ML estimates for materials that may not exist:

With ML-RPBE, we obtain for the (201) facet of Pt3 Te26 (space group C2/m) a N adsorption energy (RPBE) of 2.0 eV.
Calculations on the (201) facet of Co14 Fe1 Mn7 Rh42 Sn2 (space group Cmmm) with ML-RPBE yield an O adsorption energy (RPBE) of 0.1 eV.
With an ML model of the study of adsorption in HSE06+D4 (starting from r²SCAN's structures), we obtain for the (10-11) facet of Nb2 O9 Rh1 Sr2 Tl1 (space group P-3m1) a S adsorption energy (HSE06+D4) of -0.8 eV.
With ML-RPBE, we obtain for the (110) facet of Bi1 Fe1 O1 (space group P213) an O adsorption energy (RPBE) of 0.6 eV.